This document contains no calculations or measurements, only machine-learned estimates of what each named method would give. Some random noise has been added.

For the C-Fe pair (C_S–Fe_W) in 2H-WS₂ (No. 194), the surrogate HSE06 binding energy for neutral pair from neutral constituents (positive means attraction) is 1.04 eV.
Question: For Ge on B's site next to Si on N's site in h-BN (P63/mmc), what is the E_bind (energy released on pairing) for neutral defects in surrogate HSE06? Answer: 4.4 eV.
Estimated impurity-modified work of separation for Al(001)/Al2O3(0001) (corundum type) with P at 7.2 atoms per nm² between film and substrate (remark: not checked against measurements) (surrogate r²SCAN): about 1.0 J m⁻².
The table lists the surrogate HSE06 pairing energy (neutral pair from neutral constituents, energy cost of separating the pair) for a nearest-neighbor Pd$_{Ge}$–Ru$_{Si}$ pair in zinc blende GeSi (an ordered alloy) as about 0.3 eV.
For a vacancy–tin defect pair (Va_Hf–Sn_Hf) in hafnon (HfSiO4), we find the surrogate HSE06 binding energy of the complex for neutral pair from neutral constituents (> 0 is attractive) to be 0.1 eV.
Applied to rock salt-structured TaC(110) coated with Cr(110), with a sheet density of 2.4e14 Cl atoms per cm² at the boundary (remark: this method has passed no lab check, and failed one on pairs that react), surrogate r2SCAN+rVV10 gives the impurity-modified work of separation as about 3.0 J m⁻².
Checked the surrogate r²SCAN best-site segregation energy for the F interstitial at the Si(110) face beneath a layer of Hf2Cu (relaxed from COD 1524980) (remark: an idealized interface) and got about -1.61 eV.
With surrogate HSE06, the binding energy (positive if they attract) (between neutral defects) for a substitutional hafnium dopant complexed with the manganese interstitial in germanium (Ge) is 1.7 eV.
The entry for the Nb(110)/TiAl-terminated antiperovskite-structured Ti3AlC(111) stack with 7.2 atoms of S per square nanometre between the layers (remark: not checked against measurements) records the surrogate r²SCAN separation energy per unit area (after relaxation, impurity kept on the side that minimizes the energy) as about 2.3 J m⁻².
As for a defect pair of the Ru interstitial and the Zr interstitial (Ruᵢ–Zrᵢ) in Ge, the pair binding energy for neutral pair from neutral constituents (positive means attraction) with surrogate HSE06 comes out at 2.1 eV.
For a system consisting of Sr on Si's site next to interstitial Ta in diamond cubic Si (Fd-3m), the surrogate HSE06 binding energy (positive if they attract) (between neutral defects) is about 2.70 eV.
For a defect pair of a N vacancy defect and a Co substitutional on B (Vac<sub>N</sub>–Co<sub>B</sub>) in c-BN, the E<sub>bind</sub> (neutral pair from neutral constituents, isolated defects minus complex) expected from surrogate HSE06 is 4.0 eV.
